BaSrTcAsP in Cmc21; ML-r²SCAN+rVV10 (remark: without LO-TO splitting); highest-frequency Γ mode without LO–TO splitting: 358 cm^-1
SrAgAs in Pnma; ML-r²SCAN (remark: without LO-TO splitting); highest-frequency Γ mode without LO–TO splitting: 174 cm^-1
orthorhombic TiWO4 in Pmn21; ML-r²SCAN+U (remark: without LO-TO splitting); highest-frequency Γ mode without LO–TO splitting: 789 cm^-1
tetragonal CuIrS2 in I-42d; ML-r²SCAN (remark: without LO-TO splitting); highest-frequency Γ mode without LO–TO splitting: 401 cm^-1
monoclinic C6H2NF5 in Cc; ML-r²SCAN+rVV10 (remark: without LO-TO splitting); highest-frequency Γ mode without LO–TO splitting: 3100 cm^-1
orthorhombic SrLaAgTe2S in Cmcm; ML-r²SCAN+rVV10 (remark: without LO-TO splitting); highest-frequency Γ mode without LO–TO splitting: 233 cm^-1
Sr3Pt4Pd4 in Immm; ML-r²SCAN (remark: without LO-TO splitting); highest-frequency Γ mode without LO–TO splitting: 221 cm^-1
monoclinic Ca3Mo2O7 in Cc; ML-r²SCAN+U (remark: without LO-TO splitting); highest-frequency Γ mode without LO–TO splitting: 738 cm^-1
cubic perovskite CsMgF3; ML-r²SCAN (remark: without LO-TO splitting); highest-frequency Γ mode without LO–TO splitting: 354 cm^-1
orthorhombic ordered NiSn0.5Si0.5 in Pbcm; ML-r²SCAN (remark: without LO-TO splitting); highest-frequency Γ mode without LO–TO splitting: 370 cm^-1
tetragonal BaAc2In2O7 in P42/mnm; ML-r²SCAN (remark: without LO-TO splitting); highest-frequency Γ mode without LO–TO splitting: 665 cm^-1
orthorhombic Na2MgSi2O6 in Fdd2; ML-r²SCAN (remark: without LO-TO splitting); highest-frequency Γ mode without LO–TO splitting: 1072 cm^-1
Ca2ScInS5 in C2; ML-r²SCAN (remark: without LO-TO splitting); highest-frequency Γ mode without LO–TO splitting: 357 cm^-1
tetragonal BaGeAs2 in P-4m2; ML-r²SCAN (remark: without LO-TO splitting); highest-frequency Γ mode without LO–TO splitting: 245 cm^-1
rhombohedral Nb2NiGe in R-3m; ML-r²SCAN (remark: without LO-TO splitting); highest-frequency Γ mode without LO–TO splitting: 271 cm^-1
tetragonal ordered MgTe0.6Se0.4 in I-4m2; ML-r²SCAN (remark: without LO-TO splitting); highest-frequency Γ mode without LO–TO splitting: 309 cm^-1
tetragonal NdCrO4 in I4122; ML-r²SCAN+U (remark: without LO-TO splitting); highest-frequency Γ mode without LO–TO splitting: 877 cm^-1
monoclinic GaMnF3 in Cm; ML-r²SCAN+rVV10 (remark: without LO-TO splitting); highest-frequency Γ mode without LO–TO splitting: 447 cm^-1
rhombohedral Ba3Sc4O9 in R3; ML-r²SCAN (remark: without LO-TO splitting); highest-frequency Γ mode without LO–TO splitting: 716 cm^-1
triclinic CaMgP3O2N5 in P1; ML-r²SCAN (remark: without LO-TO splitting); highest-frequency Γ mode without LO–TO splitting: 1187 cm^-1
monoclinic MnHCO3 in P21/c; ML-r²SCAN+U (remark: without LO-TO splitting); highest-frequency Γ mode without LO–TO splitting: 3398 cm^-1
cubic TlAl31N32 in P-43m; ML-r²SCANh (remark: without LO-TO splitting); highest-frequency Γ mode without LO–TO splitting: 834 cm^-1
trigonal SrZrIrO6 in P-31c; ML-r²SCAN (remark: without LO-TO splitting); highest-frequency Γ mode without LO–TO splitting: 713 cm^-1
tetragonal GaCr3S6 in I41/amd; ML-r²SCAN (remark: without LO-TO splitting); highest-frequency Γ mode without LO–TO splitting: 404 cm^-1